compound & space group & theory & remark & estimated E_g [eV] \\
\hline
Pd-Cu-Fe-Zn compound PdCu2Fe8Zn & R3m & ML-r²SCAN & - & 0.00 \\
Rb2NiCrF7 & Imma & ML-r2SCAN+U & - & 3.65 \\
Ba4CoCu4Sn7 & Fmmm & ML-r²SCAN & - & 0.00 \\
MgCo2B & P21/m & ML-r²SCAN & - & 0.00 \\
Ca4SiI4 & C2/c & ML-r2SCAN+rVV10 & - & 1.00 \\
Fe6Cr5Mn9P12N8 & P-6m2 & ML-r²SCAN & - & 0.00 \\
SrB2Se6 & Cmc2_1 & ML-r2SCAN+rVV10 & - & 1.95 \\
Ba2HoBiO6 (barium holmium bismuth oxide) & Pm & ML-r²SCAN & 4f levels left out & 2.43 \\
Hf3Ba8Sb4O24 & I4/mmm & ML-r²SCAN & - & 4.02 \\
Hf-Mn-Zr compound Hf3MnZr7 & Cmcm & ML-r²SCAN & - & 0.00 \\
Cr2Sc2Ge2C & C2/m & ML-r²SCAN & - & 0.00 \\
Zr2Th10Te3As3Se3 & P-62m & ML-r2SCAN+rVV10 & - & 0.00 \\
AuRhNi3V2La4 & I-4 & ML-r2SCAN+rVV10 & - & 0.00 \\
FeCuSiBi4 & P-3m1 & ML-r2SCAN+rVV10 & - & 0.00 \\
ErGdO3 (erbium gadolinium oxide) & P2_1 & ML-r²SCAN & 4f levels left out & 4.47 \\
V-Cr-Pt compound V2CrPt9 & P4/mmm & ML-r²SCAN & - & 0.00 \\